Machine-learning estimates, not calculations

ML-predicted r²SCAN+rVV10 predicts that cubic Pd(100) deposited on cubic ScAl3(110) has an ideal work of separation (W_sep) of 4.8 J/m².
ML-predicted r²SCAN+rVV10 predicts that tetragonal Mo5Si3(110) deposited on cubic TbZn(100) has an ideal work of separation (W_sep) of 3.5 J/m².
ML-predicted r²SCAN+rVV10 predicts that trigonal CaMg2N2(0001) deposited on tetragonal YPO4(100) has an ideal work of separation (W_sep) of 1 J/m².
ML-predicted r²SCAN+rVV10 gives hexagonal Ru(0001) deposited on cubic VRh3(100) an ideal work of separation (W_sep) of 5.5 J/m².
ML-predicted r²SCAN+rVV10 predicts that hexagonal Pd2Si(11-21) deposited on cubic TbMg(111) has an ideal work of separation (W_sep) of 2.8 J/m².
ML-predicted r²SCAN+rVV10 gives cubic YPd3(100) deposited on tetragonal ZnF2(100) (remark: this method failed a lab check: work of separation) an ideal work of separation (W_sep) of 1.7 J/m².
ML-predicted r²SCAN+rVV10 gives Pnma HfSi(210) on P4/nmm Ta2Se(001) an ideal work of separation (W_sep) of 0.6 J/m².
ML-predicted r²SCAN+rVV10 gives Fm-3m LaTe(100) on Fm-3m Rh(111) an ideal work of separation (W_sep) of 2.6 J/m².
ML-predicted r²SCAN+rVV10 predicts that I4/mcm Ta2Ni(110) on I4/mmm ZrH2(112) has an ideal work of separation (W_sep) of 3.4 J/m².
ML-predicted r²SCAN+rVV10 predicts that tetragonal MgGeP2(001) deposited on cubic AlAs(100) has an ideal work of separation (W_sep) of 2.5 J/m².
ML-predicted r²SCAN+rVV10 predicts that the Be(0001)–Ta3N5(110) interface (remark: this method failed its lab check) has a separation work of 1.6 J/m².
ML-predicted r²SCAN+rVV10 predicts that cubic YbPd(111) deposited on hexagonal NbAu2(10-10) has an ideal work of separation (W_sep) of 3.2 J/m².
ML-predicted r²SCAN+rVV10 gives Fm-3m SrSe(100) on Pnnm PtO2(110) an ideal work of separation (W_sep) of 1.2 J/m².
ML-predicted r²SCAN+rVV10 gives orthorhombic Cu2SnTe3(010) deposited on trigonal Te(10-10) (remark: this method failed a lab check: work of separation) an ideal work of separation (W_sep) of 0.5 J/m².
ML-predicted r²SCAN+rVV10 predicts that tetragonal TiAl3(001) deposited on cubic ThP(100) has an ideal work of separation (W_sep) of 2 J/m².
ML-predicted r²SCAN+rVV10 gives orthorhombic W2C(010) deposited on hexagonal PbI2(0001) (remark: this method failed a lab check: work of separation) an ideal work of separation (W_sep) of 1.3 J/m².
ML-predicted r²SCAN+rVV10 predicts that rhombohedral KYS2(0001) deposited on hexagonal BaAgP(0001) has an ideal work of separation (W_sep) of 1.3 J/m².
ML-predicted r²SCAN+rVV10 predicts that cubic Ir2P(100) deposited on cubic Si(110) (remark: this method failed a lab check: work of separation) has an ideal work of separation (W_sep) of 5.8 J/m².
ML-predicted r²SCAN+rVV10 gives tetragonal BaNb4O6(100) deposited on tetragonal Ba2ZnN2(001) (remark: this method failed a lab check: work of separation) an ideal work of separation (W_sep) of 2.8 J/m².
ML-predicted r²SCAN+rVV10 predicts that hexagonal Ta2AlC(0001) deposited on cubic Nb(110) has an ideal work of separation (W_sep) of 5.5 J/m².
ML-predicted r²SCAN+rVV10 gives monoclinic CuAl(11-2) deposited on orthorhombic PdP2O6(010) (remark: this method failed a lab check: work of separation) an ideal work of separation (W_sep) of 1.2 J/m².
ML-predicted r²SCAN+rVV10 gives hexagonal BaAg5(0001) deposited on cubic CuI(110) (remark: this method failed a lab check: work of separation) an ideal work of separation (W_sep) of 0.9 J/m².
ML-predicted r²SCAN+rVV10 gives cubic Pt(110) deposited on cubic V3Si(110) an ideal work of separation (W_sep) of 7 J/m².
ML-predicted r²SCAN+rVV10 gives orthorhombic FeB(001) deposited on orthorhombic SrNbO3(010) an ideal work of separation (W_sep) of 2.9 J/m².
ML-predicted r²SCAN+rVV10 gives hexagonal Sc5Ge3(0001) deposited on cubic SrF2(111) (remark: this method failed a lab check: work of separation) an ideal work of separation (W_sep) of 0.8 J/m².
ML-predicted r²SCAN+rVV10 gives cubic Bi2Ru2O7(100) deposited on cubic Y2Ti2O7(100) (remark: this method failed a lab check: work of separation) an ideal work of separation (W_sep) of 1.5 J/m².
ML-predicted r²SCAN+rVV10 predicts that I4/mmm In(101) on R-3m TlBiTe2(0001) (remark: this method failed a lab check: work of separation) has an ideal work of separation (W_sep) of 0.5 J/m².
ML-predicted r²SCAN+rVV10 gives rhombohedral PtCoO2(0001) deposited on hexagonal LaSeF(0001) (remark: this method failed a lab check: work of separation) an ideal work of separation (W_sep) of 1.5 J/m².
ML-predicted r²SCAN+rVV10 gives P63/mmc Re(0001) on R-3m TlErS2(0001) (remark: this method failed a lab check: work of separation) an ideal work of separation (W_sep) of 0.8 J/m².
ML-predicted r²SCAN+rVV10 gives hexagonal NbB2(0001) deposited on rhombohedral Ba2NF(01-12) (remark: this method failed a lab check: work of separation) an ideal work of separation (W_sep) of 1 J/m².
ML-predicted r²SCAN+rVV10 gives rhombohedral Ni3Se2(10-11) deposited on cubic Ti3AlN(110) an ideal work of separation (W_sep) of 3.6 J/m².
ML-predicted r²SCAN+rVV10 predicts that cubic AlSb(110) deposited on orthorhombic InOF(101) has an ideal work of separation (W_sep) of 1.3 J/m².